Machine-learning estimates, not calculations

With ML-estimated r²SCAN+rVV10, we obtain for MgO2H2(0001) on a lead(II) oxide (100) substrate a W_sep of 0.3 J m⁻².
With ML-estimated r²SCAN+rVV10, we obtain for boron(01-12) on a sodium fluoride (100) substrate a W_sep of 0.5 J m⁻².
With ML-estimated r²SCAN+rVV10, we obtain for gold(100) on a barium chloride (100) substrate (remark: this method failed a lab check: work of separation) a W_sep of 0.5 J m⁻².
Calculations on lithium(100) on a V3Sb(100) substrate with ML-estimated r²SCAN+rVV10 yield a W_sep of 1.8 J m⁻².
Calculations on copper(110) on a zirconium nitride (100) substrate with ML-estimated r²SCAN+rVV10 yield a W_sep of 2.2 J m⁻².
With ML-estimated r²SCAN+rVV10, we obtain for titanium monoboride (101) (FeB structure) covered by lanthanum(001) (remark: this method has passed no lab check, and failed one on pairs that react) a W_sep of 2.8 J m⁻².
With ML-estimated r²SCAN+rVV10, we obtain for dimolybdenum boride (211) on a tungsten diselenide (0001) substrate (remark: this method failed a lab check: work of separation) a W_sep of 0.9 J m⁻².
With ML-estimated r²SCAN+rVV10, we obtain for Ti5Te4(100) on a BaMg2As2(0001) substrate (remark: this method failed a lab check: work of separation) a W_sep of 0.4 J m⁻².
Calculations on RuAl(110) on LiAlO2(100) (γ-LiAlO2 structure) with ML-estimated r²SCAN+rVV10 (remark: this method failed a lab check: a work of adhesion's change between two substrates) yield a W_sep of 0.6 J m⁻².
With ML-estimated r²SCAN+rVV10, we obtain for Ti8C5(0001) on a Ca2Pt3O8(0001) substrate (remark: this method failed a lab check: work of separation) a W_sep of 6.3 J m⁻².
With ML-estimated r²SCAN+rVV10, we obtain for zirconium trialuminide (001) on a tantalum phosphide (001) substrate a W_sep of 4.1 J m⁻².
Calculations on praseodymium hexaboride (111) on a LaMg(110) substrate with ML-estimated r²SCAN+rVV10 yield a W_sep of 1.9 J m⁻².
Calculations on titanium monoboride (210) on a ThNi2(10-10) substrate with ML-estimated r²SCAN+rVV10 yield a W_sep of 4.6 J m⁻².
With ML-estimated r²SCAN+rVV10, we obtain for tungsten carbide (10-10) on an iron diphosphide (001) substrate (remark: this method failed a lab check: work of separation) a W_sep of 3.5 J m⁻².
Calculations on Ti2AlC(0001) on an ErMg(110) substrate with ML-estimated r²SCAN+rVV10 yield a W_sep of 3 J m⁻².
With ML-estimated r²SCAN+rVV10, we obtain for Fd-3m ZnRh2O4(100) on I4/mmm OsAl2(001) a W_sep of 3.6 J m⁻².